Estimates, from a fitted model

compound | ML-estimated polycrystalline bulk modulus [gigapascals]
OS: 9.1
Ca4Ta2O9: 127
MgBi7S12: 46.5
F(FeSb₃)₄: 88
AlTi2N0.392C0.3998Br0.0082: 148
Fe₂CuSe₃: 38.3
Na₂RhO₃: 92
Te3Ge: 24.5
La₅Bi₄Pd₂ (space group Pbam): 60
NiAuF₅: 28.7
HfPd2 (space group Fd-3m): 164
CdFe2Se3: 42.6
SrNiS₂ (space group Cmcm): 51
Ta₂SC: 215
La₂TiCo₁₆: 127
SrYbF₅: 76
CrSb1.96P0.04: 80
AlI₃O₉: 37.1
NbSiO: 198
FePNi: 180
VGe2: 135
LaCr₀.₆₄V₀.₃₆Sb₃: 79
FeSb2Se4: 32.1
V₂SeO₄: 52